Estimates, from a fitted model

# ML-estimated thermal conductivity [W/mK]; ML-estimated volume per atom [Å³]; ML-estimated enthalpy of formation ΔH_f [eV/at.]; ML-estimated Debye temperature [K]
La0.95Ce0.05Br2.76I0.24: 0.71, 32.0, -2.3, 172
NiGeTe₃Pt₃Se₃: 2.4, 21.3, -0.33, 199
SmAsPt: 7.3, 20.5, -1.3, 245
Zr₀.₈₂Ti₀.₁₈CoSb: 11, 18.30, -0.76, 394
Nd₀.₈₄Dy₀.₁₆S: 26, 22.8, -2.3, 263
Sr0.96Ca0.04TiO3: 7.8, 11.87, -3.5, 519
orthorhombic TaSe₅ (Cmcm): 10, 24.4, -0.45, 162
Sm₂Co₂Se: 3.3, 20.3, -0.8, 252
SrSiH₂O₄: 1.9, 10.93, -2.5, 471
osmium(IV) bromide: 1.4, 29.1, -0.31, 121
Ti3HoRuF10: 1.9, 12.90, -3.3, 364
Tm₂HfI₂O₄: 2.6, 19.20, -3.2, 238
Ti4Ru12O9: 11, 11.53, -1.2, 431
Mg₄GdFe₃O₁₀: 4.6, 10.69, -2.6, 584
V₂PdS₆: 13, 17.66, -0.75, 286
InGe₂HO₆: 5.4, 11.81, -1.8, 417